Estimated by a model fitted to DFT

formula  method  remark  ideal work of separation [J m⁻²]
rhombohedral AgInO$_2$(01$\bar{1}$2) with a cubic Fe(110) overlayer  surrogate r²SCAN+rVV10  this method failed a lab check: work of separation  2.34
P63/mmc Zr(10-11) on Pbam Y4C5(010)  surrogate r²SCAN+rVV10  -  3.55